Estimated by a model fitted to DFT

orthorhombic Nb2B3(010)/fcc Rh(111) interface by ML-estimated r2SCAN+rVV10 -> interfacial work of separation 5.21 J/m2
rock-salt HoN(100)/monoclinic ZnAs2(100) interface by ML-estimated r2SCAN+rVV10 -> interfacial work of separation 0.85 J/m2
hexagonal AuSn(0001)/C15 MgCu2(111) interface by ML-estimated r2SCAN+rVV10 -> interfacial work of separation 2.73 J/m2
R-3 Mo3Te4(01-12) on R-3m B(11-20) by ML-estimated r2SCAN+rVV10 (remark: this method failed a lab check: work of separation) -> interfacial work of separation 1.39 J/m2
Na(110)/FeB-structured TiB(210) by ML-estimated r2SCAN+rVV10 (remark: this method has passed no lab check, and failed one on pairs that react) -> interfacial work of separation 1.25 J/m2
Pnma YF3(010) on Pm-3m BaZrO3(100) by ML-estimated r2SCAN+rVV10 -> interfacial work of separation 0.65 J/m2
tetragonal MgSiAs2(101)/P-AuBr(001) interface by ML-estimated r2SCAN+rVV10 -> interfacial work of separation 0.26 J/m2
cubic YPt3(111)/fcc Ag(100) interface by ML-estimated r2SCAN+rVV10 -> interfacial work of separation 2.56 J/m2